{"compound": "MgO-Al2O3 glass (molar ratio 96.9:3.1)", "method": "ML-r2SCAN+rVV10", "remark": "a learned potential made the glass", "Young's modulus E [GPa]": 124}
{"compound": "Sb46Si37P17 glass", "method": "ML-r2SCAN+rVV10", "remark": "a learned potential made the glass", "Young's modulus E [GPa]": 48.8}
{"compound": "amorphous W78Zr22", "method": "ML-DFT-r2SCAN", "remark": "a learned potential made the glass; the modulus is about 15% above a fully relaxed glass's", "Young's modulus E [GPa]": 163}
{"compound": "amorphous Ti52W48 at 1.812 g/cm³", "method": "ML-r2SCAN+rVV10", "remark": "a learned potential made the glass", "Young's modulus E [GPa]": 118}
{"compound": "B58N22Hf20 glass (ρ = 2.272 g/cm³)", "method": "ML-r2SCAN+rVV10", "remark": "a learned potential made the glass", "Young's modulus E [GPa]": 236}
{"compound": "non-crystalline Fe64Ir26Nb10", "method": "ML-DFT-r2SCAN", "remark": "a learned potential made the glass; the modulus is about 15% above a fully relaxed glass's", "Young's modulus E [GPa]": 148}
{"compound": "Te66Ge25Se6S3 glass", "method": "ML-r2SCAN+rVV10", "remark": "a learned potential made the glass", "Young's modulus E [GPa]": 19.6}
{"compound": "Sb47Se40Ge13 glass", "method": "ML-r2SCAN+rVV10", "remark": "a learned potential made the glass", "Young's modulus E [GPa]": 25.3}
{"compound": "Y2O3-TiO2 glass (molar ratio 34.2:65.8)", "method": "ML-r2SCAN+rVV10", "remark": "a learned potential made the glass", "Young's modulus E [GPa]": 119}
{"compound": "amorphous Hf39P29Si17Ni15 oxide", "method": "ML-r2SCAN+rVV10", "remark": "a learned potential made the glass", "Young's modulus E [GPa]": 83}
{"compound": "La2O3-Bi2O3 glass (molar ratio 73:27)", "method": "ML-r2SCAN+rVV10", "remark": "a learned potential made the glass", "Young's modulus E [GPa]": 62}
{"compound": "amorphous Nb44W41Ta15 oxide", "method": "ML-r2SCAN+rVV10", "remark": "a learned potential made the glass", "Young's modulus E [GPa]": 47.5}
{"compound": "Si0.81H0.19 glass (ρ = 2.607 g/cm³)", "method": "ML-r2SCAN+rVV10", "remark": "a learned potential made the glass", "Young's modulus E [GPa]": 131}
{"compound": "SiO2-B2O3-CaO glass (molar ratio 58.5:22:19.5)", "method": "ML-r2SCAN+rVV10", "remark": "a learned potential made the glass", "Young's modulus E [GPa]": 52.5}
{"compound": "Ta2O5-SiO2-ZnO-Al2O3 glass (molar ratio 34.8:35.5:22.7:7.1)", "method": "ML-r2SCAN+rVV10", "remark": "a learned potential made the glass", "Young's modulus E [GPa]": 84}
{"compound": "non-crystalline Co65Ti27B8", "method": "ML-DFT-r2SCAN", "remark": "a learned potential made the glass; the modulus is about 15% above a fully relaxed glass's", "Young's modulus E [GPa]": 151}